formula	symmetry	theory	predicted band gap E_g [eV]
KBe2CrF8	R-3	ML-r2SCAN+U	4.1
Sr2Au3Ga5	Ibam	ML-DFT-r2SCAN	0.0
Y3Zr8Tc4Os	Cm	ML-DFT-r2SCAN	0.0
Li2LuGeN3	C2/m	ML-DFT-r2SCAN	2.8
MnCrHfO7	P-3	ML-DFT-r2SCAN	2.4
Y2ZrPt4Sn3	P-4m2	ML-DFT-r2SCAN	0.0
Y2MgSiO6	P21/c	ML-r2SCAN+U	5.8
Mn2RuIr9	P4/mmm	ML-DFT-r2SCAN	0.0